β-Ga₂O₃(100) with a Ta₂Si overlayer / ML-r²SCAN with HSE06 band edges (remark: this method failed a lab check) / electron injection barrier: 0.28 eV
As₂O₁₂WZr₂ (Pbcn, no. 60), N_O center, at the defect's most favorable μ limit / ML-r²SCAN with HSE06 band edges (remark: further charges may be stable) / defect formation energy E^f for a mid-gap Fermi level: 4.12 eV
amorphous indium-germanium-tellurium (3 at.% In, 19 at.% Ge and 78 at.% Te) / ML-r²SCAN with HSE06's shift (remark: a learned potential made the glass; this method failed a lab check) / predicted Tauc gap: 0.60 eV
AtKO₆Sr₂(112̄0) (R3̄, no. 148), from the bulk band edges / ML-r2SCAN meta-GGA / ionisation energy: 6.24 eV